{"formula": "orthorhombic NaGeSi2As3", "sg": "#62", "xc": "ML-r²SCAN and r²SCAN+rVV10", "ε_∞": 8.5}
{"formula": "orthorhombic Sn2GeS6", "sg": "#53", "xc": "ML-r²SCAN and r²SCAN+rVV10", "ε_∞": 5.64}
{"formula": "monoclinic NaCdMnNbO6", "sg": "#7", "xc": "ML-HSE06", "ε_∞": 5.89}
{"formula": "hexagonal Y3AgGeSe7", "sg": "#173", "xc": "ML-r2SCAN", "electronic dielectric permittivity ε_el (r2SCAN meta-GGA)": 8.4}
{"formula": "triclinic BaAl2TeO6", "sg": "#2", "xc": "ML-r²SCAN+U and HSE06", "ε_∞": 3.20}
{"formula": "rhombohedral BiMg2YO6", "sg": "#146", "xc": "ML-HSE06", "ε_∞": 3.91}
{"formula": "Li8GeO3N2", "sg": "I-4m2", "xc": "ML-HSE06", "ε_∞": 3.43}
{"formula": "Zn2Ge2Te5", "sg": "I-4", "xc": "ML-r²SCAN and r²SCAN+rVV10", "ε_∞": 11.7}
{"formula": "orthorhombic Ca6Ag3As2PSe3", "sg": "#36", "xc": "ML-r2SCAN", "electronic dielectric permittivity ε_el (r2SCAN meta-GGA)": 8.2}
{"formula": "monoclinic Cu2CdSiSeS3", "sg": "#7", "xc": "ML-r2SCAN", "electronic dielectric permittivity ε_el (r2SCAN meta-GGA)": 6.96}
{"formula": "monoclinic KSeCN", "sg": "#14", "xc": "ML-HSE06", "ε_∞": 2.80}
{"formula": "rhombohedral RuBe3AlB", "sg": "#160", "xc": "ML-r2SCAN", "ε_∞": 19.9}
{"formula": "cubic ordered Mg0.25Cd0.75O", "sg": "#215", "xc": "ML-r2SCAN", "electronic dielectric permittivity ε_el (r2SCAN meta-GGA)": 4.76}
{"formula": "monoclinic Ac18MnZn14SnO45", "sg": "#5", "xc": "ML-HSE06, on the structure from r²SCAN+U", "ε_∞": 4.24}
{"formula": "triclinic K4WO2S2", "sg": "#2", "xc": "ML-HSE06", "ε_∞": 3.27}
{"formula": "Cu4Hf3O8", "sg": "R-3m", "xc": "ML-r2SCAN", "ε_∞": 5.10}